Estimates from a network trained on simulations for real and hypothetical materials:

* InAl2Sb3 [Cc], Mn dopant on an Al site: ML-HSE06 (remark: further charges may be stable) (1-/0) level's depth below the conduction band minimum 1.46 eV
* Ca3SeS2 [P-3m1], N dopant on a S site: ML-HSE06 (remark: further charges may be stable) (1-/0) level's depth below the conduction band minimum 2.07 eV
* TmMnBi [F-43m], Fe dopant on a Bi site: ML-HSE06 (remark: further charges may be stable; 4f levels left out) (1-/0) level's depth below the conduction band minimum 0.55 eV
* Ag3NSeO3 [R3c], C dopant on a N site: ML-HSE06 (remark: further charges may be stable) (1-/0) level's depth below the conduction band minimum 0.62 eV
* V2MgSiSe3S [Cm], Se vacancy: ML-HSE06 (remark: further charges may be stable) (1-/0) level's depth below the conduction band minimum 0.40 eV
* Sr3In2P4 [Pnnm], N dopant on a P site: ML-r²SCAN+rVV10 with HSE06 band edges (remark: further charges may be stable) (1-/0) level's depth below the conduction band minimum 0.01 eV
* In4AsP3 [P-43m], O dopant on a P site: ML-r²SCAN+rVV10 with HSE06 band edges (remark: further charges may be stable) (1-/0) level's depth below the conduction band minimum 0.01 eV
* CuNbO2 [P6_3/mmc], O vacancy defect: ML-HSE06 (remark: further charges may be stable) (1-/0) level's depth below the conduction band minimum 0.49 eV
* MgWO4 [P2/c], Nb dopant on a W site: ML-r²SCAN with HSE06 band edges (remark: further charges may be stable) (1-/0) level's depth below the conduction band minimum 3.74 eV
* MgSnAsP [I212121], P vacancy: ML-r²SCAN+rVV10 with HSE06 band edges (remark: further charges may be stable) (1-/0) level's depth below the conduction band minimum 0.78 eV
* ArY7Sb7Pt7 [P1], C dopant on a Sb site: ML-HSE06 (remark: further charges may be stable) (1-/0) level's depth below the conduction band minimum 0.71 eV
* Li3CeBi2 [P-3m1], Bi on the Li site: ML-r²SCAN with HSE06 band edges (remark: further charges may be stable) (1-/0) level's depth below the conduction band minimum 0.04 eV
* SiC [P6_3mc], Ge dopant on a Si site: ML-r²SCAN with HSE06 band edges (remark: further charges may be stable) (1-/0) level's depth below the conduction band minimum 0.01 eV
* Bi2Se2S [R3m], Sb on Bi's site: ML-r²SCAN+rVV10 with HSE06 band edges (remark: further charges may be stable) (1-/0) level's depth below the conduction band minimum 0.03 eV
* BaGeN2 [Pna2_1], N vacancy defect: ML-HSE06 (remark: further charges may be stable) (1-/0) level's depth below the conduction band minimum 1.04 eV
* Al2Ge2O7 [C2/c], Ti on Al's site: ML-r²SCAN with HSE06 band edges (remark: further charges may be stable) (1-/0) level's depth below the conduction band minimum 0.15 eV
* Zn5Te4S [Imm2], Fe dopant on a Zn site: ML-r²SCAN+rVV10 with HSE06 band edges (remark: further charges may be stable) (1-/0) level's depth below the conduction band minimum 0.35 eV
* CdZnO2 [I-42d], Li on Zn's site: ML-r²SCAN+rVV10 with HSE06 band edges (remark: further charges may be stable) (1-/0) level's depth below the conduction band minimum 1.30 eV
* Sr3Bi2Al2O3 [P63], Sr vacancy: ML-r²SCAN with HSE06 band edges (remark: further charges may be stable) (1-/0) level's depth below the conduction band minimum 1.59 eV
* AgIn2AsSe2 [I-4m2], Ag vacancy defect: ML-HSE06 (remark: further charges may be stable) (1-/0) level's depth below the conduction band minimum 0.51 eV
* La3GaO6 [Cmc2_1], N dopant on an O site: ML-HSE06 (remark: further charges may be stable) (1-/0) level's depth below the conduction band minimum 3.13 eV
* YScWN4 [Cmc2_1], N on the W site: ML-DD-RSH-CAM (remark: further charges may be stable) (1-/0) level's depth below the conduction band minimum 1.50 eV
* GeO2 [P42/mnm], N on O's site: ML-HSE06 (remark: further charges may be stable) (1-/0) level's depth below the conduction band minimum 1.39 eV
* Bi6HfO8(PO4)2 [C2], Sn on Bi's site: ML-r²SCAN with HSE06 band edges (remark: further charges may be stable) (1-/0) level's depth below the conduction band minimum 1.99 eV